ML-r2SCAN+rVV10 predicts that monoclinic H24C22SeIBrO6 (No. 4) has a formation energy of -0.2 eV per atom.

ML-HSE06 gives the (20-1) facet of monoclinic manganese copper oxide (Mn5CuO6) (No. 12) (from the bulk band edges) an ionization potential of 4.7 eV.

ML-r²SCAN predicts that tetragonal NiMn2Rh intermetallic (No. 123) has an estimated band gap of 0.0 eV.

ML-r²SCAN predicts that the (10-11) facet of trigonal thallium selenide (Tl3Se2) (No. 164) has an adsorption energy of H by r2SCAN of 0.4 eV.

ML-r²SCAN gives the (110) surface of Ba2YSbO6 (Fm-3m) (from the bulk band edges) an ionization potential of 6.1 eV.

ML-r2SCAN+U+rVV10 predicts that monoclinic B8O9(OH)6 (No. 5) has a formation energy of -2.1 eV per atom.

ML-r²SCAN predicts that orthorhombic Zn2GeO4(001) (No. 61) has an ionization potential of 7.0 eV.

ML-r²SCAN gives a film of BeSi3 on Al2O3 (remark: a learned potential made the glass; this method failed a lab check) an effective work function of 3.8 eV.

ML-r²SCAN predicts that a film of crystalline TaBeN2 on HfSiO4 (remark: a learned potential made the glass) has a unrelaxed work of separation of 1.5 J/m².

ML-r2SCAN and r2SCAN+rVV10 predicts that tetragonal strontium calcium bismuth telluride (Sr2Ca2Bi2Te) (No. 139) has an electronic permittivity of 9.

ML-r2SCAN+rVV10 with HSE06 band edges gives I41/a SrMoO4(001) on F-43m GaP(100) a valence offset (film less substrate) of -4.1 eV.

ML-r²SCAN gives orthorhombic Li4Zn2GeSi (No. 38) a formation energy of -0.3 eV per atom.

ML-r2SCAN+rVV10 with HSE06 band edges predicts that the CoSi2(111)/ML MoSi2N4 junction (remark: this method failed a lab check) has an electron barrier of 1.3 eV.

ML-r2SCAN+U and HSE06 predicts that CaCoAcO4 (Imma) has a static dielectric constant of 21.

ML-r²SCAN predicts that cubic La12Ni6In intermetallic (No. 204) has a plasma frequency of 2.0 eV.

ML-r2SCAN+U gives monoclinic C8H6Cl3NO (No. 7) a mean electron effective mass of 5 electron masses.

ML-r2SCAN with HSE06 band edges predicts that C on S's site in Li4P2S6 (P-3m1) (in the growth that favours it most) (remark: further charges may be stable) has a formation energy with Fermi level in mid gap of 3.6 eV.

ML-r²SCAN gives the (110) surface of Y4Co2SbP (C2) a surface energy of 1.1 J/m².

ML-HSE06 predicts that the point defect Li_Mg in CaTi2O4-type MgAl2O4 (remark: further charges may be stable) has a transition level above valence band (0/-1) of 0.7 eV.

ML-r2SCAN+rVV10 predicts that non-crystalline P2O5–SnO2–SiO2–HfO2 (37.9 mol% P2O5, 27.6 mol% SnO2, 22.1 mol% SiO2, 12.4 mol% HfO2) (remark: a learned potential made the glass) has a density of 3.6 g/cm³.

ML-r2SCAN+rVV10 with HSE06 band edges gives a Ba(110)/orthorhombic perovskite-structured LaScO3(010) stack an electron barrier of 1.6 eV.

ML-r²SCAN gives MgHg2Se3 (Cc) a shear modulus of 14 GPa.

ML-HSE06 predicts that Mg16HfSi7O32 (P-43m) has an estimated band gap of 6.4 eV.

ML-r2SCAN with hybrid band edges gives amorphous B0.7Hf0.3O1.65 on InAs (remark: a learned potential made the glass; this method failed a lab check) an electron barrier of 4.6 eV.

ML-r2SCAN+rVV10 with HSE06 band edges predicts that the orthorhombic BaCl2(100)/cubic RbAu(110) interface has a valence offset (film less substrate) of -4.0 eV.

ML-r2SCAN+rVV10 predicts that trigonal barium indium arsenide (BaInAs) (No. 156) has a shear modulus of 23 GPa.

ML-r²SCAN gives trigonal Zr3Ti2Nb6Cu15Ru (No. 150) an estimated band gap of 0.0 eV.

an ML model of a learned potential gives non-crystalline SiO2–TiO2–La2O3 (64.5 mol% SiO2, 26.2 mol% TiO2, 9.3 mol% La2O3) a density of 3.3 g/cm³.

ML-r2SCAN+rVV10 gives non-crystalline B2O3–Ta2O5–BaO (35.3 mol% B2O3, 32.8 mol% Ta2O5, 31.9 mol% BaO) (remark: a learned potential made the glass) a Young's modulus of 58 GPa.

ML-r²SCAN predicts that triclinic barium platinum boride (BaPt6B3) (No. 1) has a plasma frequency of 3.0 eV.

ML-r2SCAN+rVV10 predicts that hexagonal ZnYbBi intermetallic (No. 186) has a plasma frequency of 1.4 eV.

ML-r2SCAN with hybrid band edges gives the GaN/La0.9Hf0.1O0.94N0.4 interface (remark: a learned potential made the glass; this method failed a lab check) an electron barrier of 0.7 eV.